Approximate values from a learned model

When monoclinic CaLa$_{2}$Sb$_{2}$Pd (space group P2$_{1}$/m, #11) is calculated with ML-r²SCAN+rVV10, the smallest eigenvalue of the unscreened plasma frequency tensor is 0.92 eV.